Machine-learning estimates for real and hypothetical materials (not calculations).

## Sr4Ti3Cd2Pt3O18(010) surface (space group Cc), from the bulk band edges
ML-HSE06 results
valence band maximum below the vacuum level: 6.47 eV

## amorphous Ge32As22Se46
ML-r2SCAN with HSE06's shift results
remark: a learned potential made the glass; this method failed a lab check
estimated E_Tauc: 1.13 eV

## MAX-phase Zr2InN (0001) on top of indium monoselenide (0001) (P-6m2)
ML-r2SCAN+rVV10 with HSE06 band edges results
remark: this method failed a lab check
n-type Schottky barrier height: 0.70 eV

## amorphous Sb46Ge8Se46
ML-r²SCAN results
remark: a learned potential made the glass
static dielectric constant ε0: 28.3

## AlGaAs2 (110) with a HfPt3 overlayer
ML-r²SCAN results
interfacial energy: 0.97 J m-2

## NaTl3Se4 (space group P2/c)
ML-r2SCAN+rVV10 results
enthalpy of formation: -0.51 eV per atom

## aluminum nitride (000-1) with an Y5Ge3 overlayer
ML-r2SCAN with HSE06 band edges results
remark: this method failed a lab check
n-type Schottky barrier height: 2.57 eV

## K3GdP2 (space group Ibam)
ML-r2SCAN+rVV10 results
remark: without LO-TO splitting
highest phonon wavenumber at q = 0 (without LO–TO splitting): 271 cm^-1

## KBiO(SO4) (space group Cmcm)
ML-r²SCAN results
average electron effective mass: 0.81 m₀

## SrBe2Si2O7 (space group Pmn21)
ML-r²SCAN results
ε∞: 2.84

## CaVMoO6 (space group Cc)
ML-r2SCAN+U results
mh: 12.0 m₀

## Ba2UVO6 (space group R-3m)
ML-HSE06 results
enthalpy of formation: -3.12 eV per atom

## interface between nickel monoaluminide (110) and iridium oxide (100) (rutile structure)
ML-r2SCAN+rVV10 results
remark: this method failed a lab check
work of separation W_sep: 3.50 J m-2

## BePt3(221) surface (space group Pm-3m)
ML-r²SCAN results
vacuum work function: 5.10 eV

## Si0.9Lu0.1O1.67N0.19/indium arsenide
ML-r2SCAN with hybrid band edges results
remark: a learned potential made the glass; this method failed a lab check
conduction band discontinuity (insulator minus the semiconductor): 4.70 eV

## Ge2As2S7 (space group Fdd2)
ML-r2SCANh results
ε∞: 4.40